Estimates, from a fitted model

# ML-estimated bandgap [eV]
Gd0.2Y0.8H3 2.5
AgPrSe2 1.6
Li2Al2GeS6 3.8
Sb0.3Bi0.7SeI 1.4
Ba7La4S13 (C2/c) 2.9
CoMo2Br2O10 2.2
B4H2O9Sr2 6.4
Sn0.57Ge0.43O 1.5
Ba0.15Sr0.85NbO2N (I4/mcm) 2.0
Sn0.98Ti0.02O2 3.9
AgEuHoS3 2.0
CeCl4O12Sb8 2.7
Sr2CoNbO6 1.8
Ca4In5RbSe12 2.2
CrNb0.4Ta0.6O4 2.5
Cs4SnP3.95Sb0.05Se12 1.9
BiCsTe2 0.54
La3O14Sr3Zn6 3.9
La2S2.88O0.12 2.8
Dy2Cu1.6Cl0.4O5 1.9
Cs2Cd1.65Sr1.35Se4 (Ibam) 2.8
BaNd0.1Sc1.9Si3O10 (P21/m) 6.5
O6RbScTe2 3.9
Na0.95Rb0.05ScTe2 1.4